Surrogate-model predictions

## ferroelectric orthorhombic hafnium(IV) oxide, beryllium at an interstitial site paired with a substitutional indium impurity at the hafnium site
ML-estimated HSE06 results
association energy (positive = bound) for (In_Hf–Be_i)^{••} from In_Hf^{×} + Be_i^{••}: 0.33 eV

## 4H-carborundum, oxygen at an interstitial site paired with a substitutional antimony impurity at the carbon site
ML-predicted HSE06 results
remark: shallow levels aren't counted
(1+/1−) CTL above the VBM: 1.93 eV

## theta-aluminum(III) oxide, vanadium at an interstitial site paired with a substitutional sulfur impurity at the oxygen site
surrogate HSE06 results
association energy (positive = bound) for (S_O–vanadium_i)′ from S_O^{×} + vanadium_i′: 0.58 eV

## elemental silicon, cobalt at an interstitial site paired with the vacancy
ML-HSE06 results
remark: shallow levels aren't counted
(1−/2−) CTL above the VBM: 1.11 eV